Machine-learning estimates, not calculations

{"compound": "I4/mmm In(110) on P-4m2 HgCdTe2(001) [zincblende (100)]", "method": "ML-r2SCAN+rVV10", "remark": "this method failed a lab check: work of separation", "work of separation [J/m²]": 0.46}
{"compound": "hexagonal WC(10-11)/monoclinic ZnSiO3(100)", "method": "ML-r2SCAN+rVV10", "remark": "this method failed a lab check: work of separation", "work of separation [J/m²]": 2.13}
{"compound": "orthorhombic CrB(111)/CsCl-type YbPd(111)", "method": "ML-r2SCAN+rVV10", "work of separation [J/m²]": 2.85}
{"compound": "Bi(0001) on CdF2(110) (fluorite structure)", "method": "ML-r2SCAN+rVV10", "remark": "this method failed a lab check: a work of adhesion's change between two substrates", "work of separation [J/m²]": 0.48}
{"compound": "orthorhombic AuSn4(001)/L12 PaIr3(111)", "method": "ML-r2SCAN+rVV10", "work of separation [J/m²]": 2.88}
{"compound": "orthorhombic ZrPtGe(101)/orthorhombic Cu3Ge(001)", "method": "ML-r2SCAN+rVV10", "work of separation [J/m²]": 2.54}
{"compound": "face-centered cubic Pd(100)/hexagonal close-packed Os(10-10)", "method": "ML-r2SCAN+rVV10", "work of separation [J/m²]": 5.01}
{"compound": "Fm-3m Ir(111) on Pm-3m ScRh3(110)", "method": "ML-r2SCAN+rVV10", "work of separation [J/m²]": 4.39}
{"compound": "orthorhombic SrZnO2(001)/rhombohedral YOF(0001)", "method": "ML-r2SCAN+rVV10", "work of separation [J/m²]": 1.48}
{"compound": "orthorhombic Ir2Si(010)/cubic Ir(110)", "method": "ML-r2SCAN+rVV10", "work of separation [J/m²]": 5.13}
{"compound": "tetragonal La2Pd2O5(100)/hexagonal ZnO(0001)A", "method": "ML-r2SCAN+rVV10", "work of separation [J/m²]": 1.58}
{"compound": "cubic NaF(100)/tetragonal AgGaS2(101)", "method": "ML-r2SCAN+rVV10", "work of separation [J/m²]": 0.27}